Properties predicted by machine learning.

[ML-r2SCAN+rVV10 on a learned potential's paths] Cu1 La3 O7 Si1 in P6_3, no. 173, vacancy-mediated copper self-diffusion, ion charge: 1, path: the easiest: migration energy ΔEm = 0.79 eV
[ML-HSE06 on a learned potential's paths] Cu5 O4 in P4/mbm, no. 127, interstitial copper (Cu_i) diffusion, ion charge: 1, path: the easiest: migration energy ΔEm = 0.35 eV
[ML-HSE06 on a learned potential's paths] Ba2 O4 Sn1 in Cmce, no. 64, vacancy-mediated barium self-diffusion, ion charge: 2, path: the easiest: migration energy ΔEm = 1.36 eV
[ML-HSE06 on a learned potential's paths] ScAs in F-43m, Sc migration by the vacancy mechanism, charge: 3, path: the easiest: migration energy ΔEm = 0.86 eV
[ML-HSE06 on a learned potential's paths] N4 Th3 in Pnma, no. 62, vacancy-mediated nitrogen self-diffusion, ion charge: -3, path: the easiest: migration energy ΔEm = 1.04 eV
[ML-r2SCAN on a learned potential's paths] GdGaS3 in Pnma, Gd migration by the vacancy mechanism, charge: 3, path: the easiest: migration energy ΔEm = 1.87 eV
[ML-r2SCAN+rVV10 on a learned potential's paths] Cl3 Fr2 Na1 in P-3m1, no. 164, vacancy-mediated sodium self-diffusion, ion charge: 1, path: the easiest: migration energy ΔEm = 0.63 eV
[ML-r2SCAN on a learned potential's paths] Ir1 Ti3 W1 Zn2 in I4/mmm, no. 139, vacancy-mediated zinc self-diffusion, path: the easiest: migration energy ΔEm = 0.79 eV
[ML-r2SCAN on a learned potential's paths] Li1 Rh2 Sb1 in Fm-3m, no. 225, interstitial rhodium (Rh_i) diffusion, path: the easiest: migration energy ΔEm = 0.40 eV
[ML-HSE06 on a learned potential's paths] Bi15 O64 Sb1 V16 in I-4m2, no. 119, interstitial antimony (Sb_i) diffusion, ion charge: 2, path: the easiest: migration energy ΔEm = 1.04 eV
[ML-r2SCAN on a learned potential's paths] Ta4C3Ni in Pm-3m, Ni migration by the interstitial mechanism, path: the easiest: migration energy ΔEm = 0.73 eV
[ML-r2SCAN on a learned potential's paths] O6 Sc3 Tm1 in Ia-3, no. 206, vacancy-mediated oxygen self-diffusion, ion charge: -2, path: the easiest: migration energy ΔEm = 0.85 eV
[ML-r2SCAN+rVV10 on a learned potential's paths] BaCoO2 in C2, Ba migration by the vacancy mechanism, charge: 2, path: the easiest: migration energy ΔEm = 1.13 eV
[ML-HSE06 on a learned potential's paths] Ge1 P2 Zn1 in I-42d, no. 122, interstitial zinc (Zn_i) diffusion, ion charge: 2, path: the easiest: migration energy ΔEm = 0.41 eV
[ML-HSE06 on a learned potential's paths] B1 Ga1 N2 in Pmc2_1, no. 26, vacancy-mediated nitrogen self-diffusion, ion charge: -3, path: the easiest: migration energy ΔEm = 2.68 eV
[ML-r2SCAN on a learned potential's paths] Al2 Lu1 O6 Sc1 in Ibca, no. 73, vacancy-mediated aluminum self-diffusion, ion charge: 3, path: the easiest: migration energy ΔEm = 1.92 eV